# ML estimates (not simulated directly)

| compound | symmetry | system | method | remark | (1+/0) thermodynamic transition level above the valence band edge [eV] |
|---|---|---|---|---|---|
| Mg2GeS4 | Pnma, orthorhombic | antisite Ge on the S sublattice | ML-hybrid DFT (HSE06) | further charges may be stable | 1.96 |
| KNb3O8 | Cmcm, orthorhombic | Ni dopant on a Nb site | ML-r2SCAN with HSE06 band edges | further charges may be stable | 1.53 |
| RbLiReCl6 | P-31c, trigonal | Rb vacancy | ML-r2SCAN+rVV10 with HSE06 band edges | further charges may be stable | 0.43 |
| MgCdTe2 | Pmc21, orthorhombic | Cd self-interstitial | ML-hybrid DFT (HSE06) | further charges may be stable | 1.60 |
| Sc6WO12 | R-3, rhombohedral | interstitial H | ML-DD-RSH-CAM | further charges may be stable | 4.38 |
| MgGeTe2 | R-3m, rhombohedral | antisite Te on the Ge sublattice | ML-r2SCAN+rVV10 with HSE06 band edges | further charges may be stable | 0.22 |
| InGaP2 | I-42d, tetragonal | Si dopant on a Ga site | ML-hybrid DFT (HSE06) | further charges may be stable | 1.93 |
| KBC6N6 | P-1, triclinic | C self-interstitial | ML-hybrid DFT (HSE06) | further charges may be stable | 2.62 |